Estimated by a model fitted to DFT

compound	functional	remark	work of separation [J/m²]
Fm-3m Fe3Al(100) on Pm-3m TiRu(100)	ML-predicted r2SCAN+rVV10	-	4.34
Pd2B(110) [Pnnm]/LaRh(010) [Cmcm] interface	ML-predicted r2SCAN+rVV10	-	2.24
Nb3Te(100) [Pm-3n]/Cu3Al(001) [Pmmn] interface	ML-predicted r2SCAN+rVV10	-	3.03
Cu3Au(110) [Pm-3m]/BaF2(110) [Fm-3m] interface	ML-predicted r2SCAN+rVV10	this method failed a lab check: work of separation	0.55
Nb4AlC3(0001) [P6_3/mmc]/LaGa2(0001) [P6/mmm] interface	ML-predicted r2SCAN+rVV10	-	3.55
Nb4N5(001) [I4/m]/TiSi(210) [Pnma] interface	ML-predicted r2SCAN+rVV10	-	1.99
Im-3m V(100) on R3c LiTaO3(11-20)	ML-predicted r2SCAN+rVV10	this method failed a lab check: work of separation	2.49
Imm2 Cu2GeTe3(101) on P63/mmc CaIn2P2(0001)	ML-predicted r2SCAN+rVV10	this method failed a lab check: work of separation	1.54